Estimates for ideal, clean interfaces

- ferroelectric orthorhombic zirconia(110) with a bcc potassium(110) overlayer: estimated r²SCAN+rVV10 (remark: this method failed a lab check: work of separation) ideal work of separation (W_sep) 0.7 J m-2
- tetragonal tin(100) with a hexagonal zinc(10-10) overlayer: estimated r²SCAN+rVV10 ideal work of separation (W_sep) 1 J m-2
- tetragonal InGaAs2(100) [zincblende (110)] with a CsCl-type TmTl(110) overlayer: estimated r²SCAN+rVV10 (remark: this method failed a lab check: work of separation) ideal work of separation (W_sep) 1.6 J m-2
- β-W(110) with a hexagonal carbon(0001) overlayer: estimated r²SCAN+rVV10 ideal work of separation (W_sep) 1.1 J m-2
- aluminum(111) coating on zirconium disilicide (001) (C49 structure): estimated r²SCAN+rVV10 (remark: this method has passed no lab check, and failed one on pairs that react) separation work 2.1 J m-2
- tantalum nitride (10-10) [P-6m2] with a Heusler Co2MnSn(110) overlayer: estimated r²SCAN+rVV10 ideal work of separation (W_sep) 2.4 J m-2
- iron(110) coating on zirconia(001) (tetragonal zirconia structure): estimated r²SCAN+rVV10 (remark: this method failed a lab check: a work of adhesion's change between two substrates) separation work 1.8 J m-2
- tetragonal bismuth oxybromide (001) with a cubic nickel monoaluminide (110) overlayer: estimated r²SCAN+rVV10 (remark: this method failed a lab check: work of separation) ideal work of separation (W_sep) 0.3 J m-2
- hexagonal magnesium diboride (10-11) with a tetragonal MnPd(001) overlayer: estimated r²SCAN+rVV10 ideal work of separation (W_sep) 3.2 J m-2
- monoclinic Ni3Sn4(001) with a cubic scandium antimonide (100) overlayer: estimated r²SCAN+rVV10 ideal work of separation (W_sep) 1.2 J m-2
- half-Heusler LiAlSi(110) with a Td-WTe2(001) overlayer: estimated r²SCAN+rVV10 (remark: this method failed a lab check: work of separation) ideal work of separation (W_sep) 0.3 J m-2
- trigonal calcium magnesium nitride (10-11) with a cubic CoGa(110) overlayer: estimated r²SCAN+rVV10 (remark: this method failed a lab check: work of separation) ideal work of separation (W_sep) 1 J m-2
- hexagonal vanadium aluminum carbide (10-10) with an antiperovskite Ti3InN(100) overlayer: estimated r²SCAN+rVV10 ideal work of separation (W_sep) 2.7 J m-2
- hexagonal lead iodide (0001) [4H polytype] with a hexagonal Sc5Ge3(0001) overlayer: estimated r²SCAN+rVV10 (remark: this method failed a lab check: work of separation) ideal work of separation (W_sep) 1.4 J m-2
- trigonal hafnium ditelluride (0001) with a cubic iron(111) overlayer: estimated r²SCAN+rVV10 ideal work of separation (W_sep) 1.8 J m-2
- trirutile magnesium antimonate (101) with a monoclinic ditellurium pentoxide (001) overlayer: estimated r²SCAN+rVV10 ideal work of separation (W_sep) 1.4 J m-2
- hexagonal molybdenum disulfide (0001) with a rhombohedral B13C2(0001) overlayer: estimated r²SCAN+rVV10 (remark: this method failed a lab check: work of separation) ideal work of separation (W_sep) 1.2 J m-2
- orthorhombic Pt3Ge2(100) with a tetragonal pentamolybdenum trisilicide (110) overlayer: estimated r²SCAN+rVV10 ideal work of separation (W_sep) 4 J m-2
- tetragonal niobium arsenide (001) with a C15 YPt2(100) overlayer: estimated r²SCAN+rVV10 ideal work of separation (W_sep) 3.5 J m-2
- orthorhombic Ca3VN3(010) with an α-AlAsO4(0001) overlayer: estimated r²SCAN+rVV10 ideal work of separation (W_sep) 1.9 J m-2
- orthorhombic palladium tetrafluoride (010) with a CrB-type tantalum monoboride (001) overlayer: estimated r²SCAN+rVV10 (remark: this method failed a lab check: work of separation) ideal work of separation (W_sep) 6.2 J m-2
- Fd-3m NdPt2(100) on I-4 Cu2ZnSnS4(100): estimated r²SCAN+rVV10 (remark: this method failed a lab check: work of separation) ideal work of separation (W_sep) 2.5 J m-2
- Im-3m Nb(111) on Fd-3m HfMo2(111): estimated r²SCAN+rVV10 ideal work of separation (W_sep) 5.2 J m-2
- trigonal calcium magnesium nitride (10-11) with a tetragonal Nb3B2(111) overlayer: estimated r²SCAN+rVV10 (remark: this method failed a lab check: work of separation) ideal work of separation (W_sep) 2 J m-2